ML estimates.

formula & symmetry & theory & surface energy [J/m2] \\
\hline
monoclinic Bi2ZnO4(11-1) slab & C2/c & ML-r2SCAN+rVV10 & 0.56 \\